# Neural-network predictions

With ML-RPBE, we obtain for the (111) surface of Rh3Sn in Pm-3m an adsorption energy of H by RPBE of -0.57 eV.
With ML-hybrid DFT (HSE06), we obtain for Pd2AsSe in #14 a predicted band gap of 0.00 eV.
With ML-DFT (r2SCAN), we obtain for glassy Co54B34P10Fe2 (remark: a learned potential made the glass; the modulus is about 15% above a fully relaxed glass's) a Young's modulus of 208 GPa.
Calculations on Y2Ag2Rh3 in #63 with ML-DFT (r2SCAN) yield a shear modulus of 39.3 GPa.